Estimates for ideal, clean interfaces

1. ZrW2(100) [Fd-3m]/ZnAs2(100) [P21/c] junction: ML-estimated r²SCAN+rVV10 (remark: this method failed a lab check: work of separation) work of separation 2.89 J/m²
2. FeNi3(110) [Pm-3m]/AuZn(100) [Pm-3m] junction: ML-estimated r²SCAN+rVV10 work of separation 3.69 J/m²
3. C2/m NbSb2(20-1) on Fd-3m ZrW2(110): ML-estimated r²SCAN+rVV10 work of separation 3.33 J/m²
4. Pd4S(110) [P-421c]/PtGe(011) [Pnma] junction: ML-estimated r²SCAN+rVV10 work of separation 3.17 J/m²
5. Ru5Si3(100) [Pbam]/SrSn(001) [Cmcm] junction: ML-estimated r²SCAN+rVV10 work of separation 2.27 J/m²
6. Pm-3m Ti3InN(111) on Fm-3m Cu(111): ML-estimated r²SCAN+rVV10 work of separation 3.43 J/m²
7. MoGe2(001) [Pnma]/MoSi2(101) [I4/mmm] junction: ML-estimated r²SCAN+rVV10 work of separation 3.28 J/m²
8. Pmn21 WTe2(001) on R-3m CdCl2(0001): ML-estimated r²SCAN+rVV10 (remark: this method failed a lab check: work of separation) work of separation 0.21 J/m²
9. Ta3B2(111) [P4/mbm]/ScAl3(110) [Pm-3m] junction: ML-estimated r²SCAN+rVV10 work of separation 3.5 J/m²
10. I41md NbP(001) on Pa-3 MgSe2(100): ML-estimated r²SCAN+rVV10 (remark: this method failed a lab check: work of separation) work of separation 3.04 J/m²
11. Pd3S(001) [Cmcm]/GeF2(100) [P212121] junction: ML-estimated r²SCAN+rVV10 (remark: this method failed a lab check: work of separation) work of separation 0.82 J/m²
12. MgS(100) [Fm-3m]/GeSe(100) [Pnma] junction: ML-estimated r²SCAN+rVV10 work of separation 0.38 J/m²
13. Al3Sc(111) on Re-ended ReB2(0001) (rhenium diboride structure): ML-estimated r²SCAN+rVV10 (remark: this method has passed no lab check, and failed one on pairs that react) work of separation 4.24 J/m²
14. HfMo2(110) [Fd-3m]/CuAlS2(110) [I-42d] junction: ML-estimated r²SCAN+rVV10 (remark: this method failed a lab check: work of separation) work of separation 2.77 J/m²
15. K2Te(111) [Fm-3m]/BaSnO3(110) [Pm-3m] junction: ML-estimated r²SCAN+rVV10 work of separation 0.4 J/m²
16. ScB12(100) [Fm-3m]/Bi(01-12) [R-3m] junction: ML-estimated r²SCAN+rVV10 work of separation 1.18 J/m²